At the ML-r2SCAN meta-GGA level, Ca6La2Zn4Si3Ge in Amm2 shows a predicted band gap of 0.0 eV.
According to ML-r2SCAN meta-GGA, a (100)-oriented surface of AgCuPO4 in I-4 has an E_surf of 0.6 J/m².
According to ML-r2SCAN meta-GGA, BaPdP2O7 in P-1 has a predicted band gap of 1.7 eV.
According to ML-r2SCAN+rVV10, B8H8Cd2N16 in P2_1/c has a hole effective mass m_h* of 3 m_e.
According to ML-r2SCAN meta-GGA, a film of TiGa on amorphous SiO2 (remark: a learned potential made the glass; this method failed a lab check) has an EWF of 4.2 eV.
According to ML-r2SCAN meta-GGA, Ca2ZnOsO6 in I4/mmm (remark: without LO-TO splitting) has a highest phonon wavenumber at q = 0 (without LO–TO splitting) of 791 1/cm.
According to ML-r2SCAN meta-GGA, Sr2Y2Se5 in C2/m has a conduction-band effective mass of 0.5 m_e.
According to ML-r2SCAN+rVV10 with HSE06 band edges, the Ti(0001)/SnS2 monolayer contact (remark: this method failed a lab check) has an n-SBH of 1.1 eV.